crystal & space group & case & method & remark & result \\
\hline
β-Al1.5Ga0.5O3/β-Al1.25Ga0.75O3 on β-Al0.5Ga1.5O3(−201) & - & - & an ML model of a dielectric-dependent hybrid + SOC & this method failed a lab check & electron barrier from the first layer into the second -0.19 eV \\
Co$_{4}$Pt$_{3}$As & I4/mmm, tetragonal & - & ML-r²SCAN & - & predicted band gap 0.00 eV \\
PdSn contact on InAlAs$_{2}$(001) & - & - & ML-r2SCAN with HSE06 band edges & this method failed a lab check & electron barrier 0.62 eV \\
ordered Ga$_{0.75}$Al$_{0.25}$P & P$\bar{4}$3m, cubic & Ga–Al exchange defect, charge: 0 & ML-r²SCAN & - & energy to exchange two nearby atoms -0.01 eV \\
Mg$_{0.3125}$Cd$_{0.6875}$S/Al$_{0.1875}$In$_{0.8125}$As heterojunction, coherently strained to (001)-oriented GaAs & - & - & ML-HSE06 + SOC & this method failed a lab check & electron barrier from the first layer into the second -0.08 eV \\
a-Ge$_{25}$Se$_{3}$Te$_{72}$ & - & - & ML-r2SCAN with HSE06's shift & a learned potential made the glass; this method failed a lab check & predicted Tauc gap 0.61 eV \\
YTaO$_{4}$(010)/Ru(0001) interface & - & - & ML-r2SCAN+rVV10 with HSE06 band edges & - & electron barrier 1.28 eV \\
Ba6Rh2Au & C2/m & - & ML-r²SCAN & - & resistivity at 300 K 63 μΩ cm \\